Estimated by a model fitted to DFT

We ran ML-r2SCAN+rVV10 on a film of tetragonal Ba2Nb5O9(001) on tetragonal MnPd(101) and found that its work of separation is 1.6 J/m².

We ran ML-r2SCAN+rVV10 on the LiGaO2(100)/Be(0001) interface (remark: this method failed a lab check: a work of adhesion's change between two substrates) and found that its work of separation is 1.8 J/m².

We ran ML-r2SCAN+rVV10 on C2/m CuAl(10-1) on I4/mcm Hf2Si(101) and found that its work of separation is 3.4 J/m².

We ran ML-r2SCAN+rVV10 on a film of tetragonal Nb5Se4(110) on hexagonal Tb(10-11) and found that its work of separation is 2.2 J/m².

When a film of B2 HoRh(100) on orthorhombic V3B4(001) is calculated with ML-r2SCAN+rVV10, the work of separation is 4.7 J/m².

We ran ML-r2SCAN+rVV10 on a film of cubic MgPd(110) on rhombohedral Pd20Te7(11-20) and found that its work of separation is 2.3 J/m².

We ran ML-r2SCAN+rVV10 on P63/mmc Ru(10-10) on P63/mmc VP(10-10) and found that its work of separation is 4.4 J/m².

We ran ML-r2SCAN+rVV10 on a film of tetragonal YSi2(001) on defect chalcopyrite ZnAl2Se4(100) (remark: this method failed a lab check: work of separation) and found that its work of separation is 0.5 J/m².